# Surrogate-model predictions for possibly hypothetical materials (not calculations)

* amorphous La0.5Si0.5O1.07N0.46 on SiGe3: ML-r2SCAN with hybrid band edges (remark: a learned potential made the glass; this method failed a lab check) conduction-edge offset (insulator relative to the semiconductor) 2.46 eV
* a-Y$_{0.7}$Hf$_{0.3}$O$_{1.41}$N$_{0.16}$ on MoS$_2$ monolayer: ML-r2SCAN with hybrid band edges (remark: a learned potential made the glass; this method failed a lab check) conduction-edge offset (insulator relative to the semiconductor) 3.14 eV
* a-Zr$_{0.6}$Hf$_{0.4}$O$_2$ on Si: ML-r2SCAN with hybrid band edges (remark: a learned potential made the glass; this method failed a lab check) conduction-edge offset (insulator relative to the semiconductor) 1.21 eV
* a-Ba$_2$Sc$_2$O$_5$ on GaN: ML-r2SCAN with hybrid band edges (remark: a learned potential made the glass; this method failed a lab check) conduction-edge offset (insulator relative to the semiconductor) 1.55 eV